ML estimates (not first-principles results)

At the ML-hybrid DFT (HSE06) level, Cu$_{2}$Na$_{2}$Te$_{5}$S$_{6}$ (P-1) shows an index of refraction of 2.98.
According to ML-r²SCAN, of the electrons alone, at long wavelengths, Zn2SiO4 (Pnma) has an index of refraction of 1.72.
According to ML-hybrid DFT (HSE06), Al$_{2}$CuAsS$_{2}$ (I4$_{1}$/amd) has an index of refraction of 2.56.
According to ML-hybrid DFT (HSE06), Ca5SeS4 (I4) has an index of refraction of 2.15.
According to ML-hybrid DFT (HSE06), NiBi2Ta2O9 (P1) has an index of refraction of 2.23.
According to ML-hybrid DFT (HSE06), CuFePClO$_{4}$ (C2/c) has an index of refraction of 1.82.
At the ML-DFT (r2SCAN) level, Sr$_{5}$V$_{3}$O$_{12}$F (P6$_{3}$/m) shows an index of refraction of 1.78.
At the ML-HSE06, on the structure from r²SCAN+U, of the electrons alone, at long wavelengths level, TiCu$_{2}$O$_{4}$ (Imma) shows an index of refraction of 2.39.